Machine-learning estimates, not calculations

monoclinic HfO2 (space group P21/c), interstitial Cu next to interstitial O; ML-estimated HSE06 hybrid DFT (remark: shallow levels aren't counted); (-/3-) defect level above the top of the valence band: 5.25 eV